Approximate values from a learned model for known or invented materials (not first-principles results).

| Compound | Symmetry | Functional | Predicted Eg (direct) [eV] |
|---|---|---|---|
| orthorhombic Si3BN5 | Pbam | ML-HSE06 | 5.3 |